Surrogate-model predictions for possibly hypothetical materials (not simulated directly):

When Mn on Fe's site in Fe4Ti3O12 (Pc) (in the growth that favours it most) is calculated with ML-r2SCAN with HSE06 band edges (remark: further charges may be stable), the defect formation energy at mid-gap is 0.05 eV.
When the Vac_O defect in HPrO₂ (P2₁/c) (optimal growth conditions for forming the defect) is calculated with ML-r2SCAN with HSE06 band edges (remark: further charges may be stable), the defect formation energy at mid-gap is 1.05 eV.
We ran ML-r2SCAN with HSE06 band edges on the C_O defect in gallium tin oxide (Ga₂Sn₂O₅) (P4₂/m) (optimal growth conditions for forming the defect) (remark: further charges may be stable) and found that its defect formation energy at mid-gap is 3.95 eV.
We ran ML-r2SCAN with HSE06 band edges on the Hᵢ defect in strontium aluminum oxide (SrAl₄O₇) (C2/c) (optimal growth conditions for forming the defect) (remark: further charges may be stable) and found that its defect formation energy at mid-gap is 1.13 eV.
We ran ML-r2SCAN with HSE06 band edges on the Pb_Bi defect in high-temperature monoclinic BiPO₄ (optimal growth conditions for forming the defect) (remark: further charges may be stable) and found that its defect formation energy at mid-gap is -0.04 eV.
We ran ML-r2SCAN with HSE06 band edges on the Ta_Al defect in barium aluminum tantalum oxide (BaAlTaO₅) (C2/c) (optimal growth conditions for forming the defect) (remark: further charges may be stable) and found that its defect formation energy at mid-gap is -1.69 eV.
We ran ML-r2SCAN with HSE06 band edges on the Mg_Co defect in strontium magnesium cobalt oxide (SrMg₁₄CoO₁₆) (Pmmm) (optimal growth conditions for forming the defect) (remark: further charges may be stable) and found that its defect formation energy at mid-gap is 0.28 eV.
When the Zn_Mg defect in ordered Mg₀.₈Cd₀.₂S (R-3m) (optimal growth conditions for forming the defect) is calculated with ML-r2SCAN with HSE06 band edges (remark: further charges may be stable), the defect formation energy at mid-gap is 0.57 eV.
When the F_O defect in TlO(OH) (P1) (optimal growth conditions for forming the defect) is calculated with ML-r2SCAN with HSE06 band edges (remark: further charges may be stable), the defect formation energy at mid-gap is -0.38 eV.
We ran an ML model of the study of a defect (r2SCAN, against HSE06's band edges) on the Pᵢ defect in ordered In₀.₅Al₀.₅N (Pna2₁) (remark: further charges may be stable) and found that its E_form (mid-gap Fermi level, growth conditions favoring the defect) is 4.91 eV.
We ran ML-r2SCAN+rVV10 with HSE06 band edges on the S_Se defect in Sr₆SeS₅ (C2/m) (optimal growth conditions for forming the defect) (remark: further charges may be stable) and found that its defect formation energy at mid-gap is -0.08 eV.
When the Ptᵢ defect in bismuth telluride (Bi₂Te₃) (C2/m) is calculated with an ML model of the study of a defect (r2SCAN+rVV10, against HSE06's band edges) (remark: further charges may be stable), the E_form (mid-gap Fermi level, growth conditions favoring the defect) is 1.18 eV.
We ran ML-r2SCAN with HSE06 band edges on interstitial As in Al2AsP (P-4m2) (in the growth that favours it most) (remark: further charges may be stable) and found that its defect formation energy at mid-gap is 3.57 eV.
When the Ga_Mg defect in copper magnesium gallium selenide (CuMg₂GaSe₄) (I-42m) (optimal growth conditions for forming the defect) is calculated with ML-r2SCAN with HSE06 band edges (remark: further charges may be stable), the defect formation energy at mid-gap is 0.06 eV.
We ran ML-r2SCAN+rVV10 with HSE06 band edges on the In_Sn defect in NiCuZnSnTe₄ (I-4) (optimal growth conditions for forming the defect) (remark: further charges may be stable) and found that its defect formation energy at mid-gap is 0.10 eV.
We ran ML-r2SCAN+rVV10 with HSE06 band edges on the N_Se defect in SiSeS (P2₁/c) (optimal growth conditions for forming the defect) (remark: further charges may be stable) and found that its defect formation energy at mid-gap is 1.89 eV.